Estimates, from a fitted model

# ML-estimated coefficient of thermal expansion [10⁻⁶ K⁻¹]; ML-estimated thermal conductivity k [W m⁻¹ K⁻¹]; ML-estimated hardness [HV]; ML-estimated average volume per atom [Å³]
Fe(PO2)2 (space group P42/mbc) | 10.1 3.22 430 13.0
Au0.94Ru0.06 | 14.4 72 151 16.8
Zr2SP | 9.1 21.1 687 18.1
Ru0.01Ir0.99 | 6.6 140 178 14.1
NaFe2LaO5 | 12.2 4.32 614 12.1
Ca2O2Cl3 | 22.5 1.93 177 21
ZrC0.846Os0.094 | 7.0 18.5 1713 13.7
TiTeF6 | 18.6 1.41 242 15.8